Approximate values from a learned model for materials that may not exist (not first-principles results)

When Sn(100) in contact with rutile-type IrO2(101) is calculated with ML-r²SCAN+rVV10 (remark: this method failed a lab check), the ideal work of separation (W_sep) is 1.98 J/m^2. We ran ML-r²SCAN+rVV10 with HSE06 band edges on Re(0001) in contact with berlinite-type AlPO4(10−12) and found that its n-SBH is 2.86 eV.